Task: estimate the ML-r2SCAN meta-GGA result for the (10-11) surface of zirconium gallium carbide Zr$_4$GaC$_3$ (P6$_3$/mmc, no. 194).
Answer: adsorption energy of H by r2SCAN -1.16 eV

Task: estimate the ML-r2SCAN meta-GGA result for the intermetallic Ir$_{15}$Sn$_4$ (110) surface (I-43d, no. 220).
Answer: adsorption energy of H by r2SCAN -0.78 eV

Q: What does an ML model of the study of adsorption in HSE06+D4 (starting from r2SCAN's structures) give for the (001) surface of KIrPdNiAs (Imm2)?
A: The adsorption energy of C by HSE06+D4 is 4.12 eV.

Task: estimate the ML-RPBE result for the Sc$_3$SiSb (001) surface (I4/mmm, no. 139).
Answer: adsorption energy of H by RPBE 0.40 eV

Q: What does an ML model of the study of adsorption in HSE06 (starting from r2SCAN's structures) give for a (100)-oriented surface of MnCO4 (Cmmm, No. 65)?
A: The adsorption energy of H2O by HSE06 is -0.81 eV.

Q: What does ML-RPBE give for the (01-18) surface of titanium molybdenum carbide TiMoC$_2$ (R-3m, no. 166)?
A: The adsorption energy of O by RPBE is 0.05 eV.

Q: What does an ML model of the study of adsorption in HSE06+D4 (starting from r2SCAN's structures) give for the intermetallic WGa$_2$ (001) surface (I4/mmm, no. 139)?
A: The adsorption energy of F by HSE06+D4 is -0.79 eV.

Task: estimate the ML-r2SCAN meta-GGA result for the (101) surface of LaMgGe2 (I41/amd).
Answer: adsorption energy of NH3 by r2SCAN -0.93 eV

Q: What does ML-r2SCAN meta-GGA give for the intermetallic Mg$_3$Cu$_4$Al$_4$ (001) surface (P4/mmm, no. 123)?
A: The adsorption energy of H by r2SCAN is -0.15 eV.

Q: What does ML-RPBE give for the As$_2$CaCoO$_6$ (11-1) surface (C2/c, no. 15)?
A: The adsorption energy of OOH by RPBE is 4.00 eV.

Task: estimate the ML-RPBE result for the (001) surface of lithium samarium antimonide LiSmSb (I4/mmm, no. 139).
Answer: adsorption energy of H by RPBE 0.27 eV

Q: What does an ML model of the study of adsorption in HSE06+D4 (starting from r2SCAN+rVV10's structures) give for the (11-1) surface of calcium aluminum nitride Ca$_3$AlN$_3$ (P2$_1$/c, no. 14)?
A: The adsorption energy of O by HSE06+D4 is -0.18 eV.